| Compound | Space group | Functional | Phonon-limited resistivity at 300 K [μΩ cm] |
|---|---|---|---|
| NbWMo2 | Fm-3m, cubic | ML-PBEsol + spin-orbit coupling | 4.8 |
| CaDyCd8Hg8 | P4/nmm, tetragonal | ML-PBEsol + spin-orbit coupling | 24.2 |
| La2Rh5P4 | C2/m | ML-r2SCAN | 104 |
| LaH2 | Fm-3m | ML-r2SCAN | 22.1 |
| Ta3TiGeC2 | P4/nmm | ML-PBEsol + spin-orbit coupling | 42.8 |
| HoIrGe | P63mc, hexagonal | ML-r2SCAN | 57 |
| Y3CuS2 | Immm, orthorhombic | ML-PBEsol | 42.9 |
| SbZn5 | P6/mmm, hexagonal | ML-r2SCAN | 15.6 |
| Hf2NbZn | P4/mmm, tetragonal | ML-r2SCAN | 36.7 |
| YAlGeRh | Fm-3m, cubic | ML-r2SCAN | 30.7 |
| ReRh | Pm-3m, cubic | ML-PBEsol | 9.4 |
| Ti2SnC | P63/mmc, hexagonal | ML-r2SCAN | 14.4 |
| LaHfSc6Co6GeB4 | P4/mmm, tetragonal | ML-r2SCAN | 42.3 |
| YIn2Ga2 | I4/mmm, tetragonal | ML-r2SCAN | 28.9 |
| Zr2FeGe2 | Ibca, orthorhombic | ML-r2SCAN | 67 |
| Hf3Nb10SiP7 | P-31m, trigonal | ML-r2SCAN | 66 |
| Ta11Ti3CoSi7 | P-4m2 | ML-PBEsol + spin-orbit coupling | 127 |
| Sc8Rh7Te2 | P63/mmc, hexagonal | ML-r2SCAN | 50 |
| NiCu4Ge | P21/m, monoclinic | ML-r2SCAN | 8.6 |
| Ca3Hf2TiZn2Si4 | P-4m2 | ML-r2SCAN | 58 |
| PdTeSe | Pmn21, orthorhombic | ML-r2SCAN | 45.3 |
| Ac3NbAl10Co7 | P-3m1, trigonal | ML-r2SCAN | 57 |
| SnIrO4 | Pmma, orthorhombic | ML-r2SCAN | 33.5 |
| AmHf5N5O | C2, monoclinic | ML-PBEsol | 52 |
| Sc3InS2 | P63/mmc | ML-r2SCAN | 56 |
| SAl3 | Pmmm, orthorhombic | ML-r2SCAN | 11.8 |
| ordered Ba0.5Ca2.5Ag | Immm, orthorhombic | ML-r2SCAN | 36.6 |
| ZrTaNbIr | F-43m, cubic | ML-r2SCAN | 17.9 |
| La3Bi7 | Cmmm, orthorhombic | ML-PBEsol + spin-orbit coupling | 71 |
| NdRuBi3 | I4mm, tetragonal | ML-r2SCAN | 62 |
| Hf14ZrNb4N12 | P4/mmm, tetragonal | ML-r2SCAN | 32.1 |
| LaFeSn | P-62m | ML-PBEsol + spin-orbit coupling | 189 |